Approximate values from a learned model (not calculations)

ML-r2SCAN predicts that Mn2InAgMo2 (space group C2/m) has a R(633 nm) of 55.7 %.

ML-r2SCAN and r2SCAN+rVV10 predicts that monoclinic HgBe2S3 (space group Cc) has a wavenumber of the highest-lying longitudinal polar phonon of 615 cm⁻¹.

ML-r2SCAN predicts that orthorhombic ReCoOs2 (space group Cmcm) has a stiffness matrix element C44 of 204.2 GPa.

ML-r2SCAN gives monoclinic MgCaS2 (space group P2) a maximum shear piezoelectric coefficient d of 12.2 pC/N.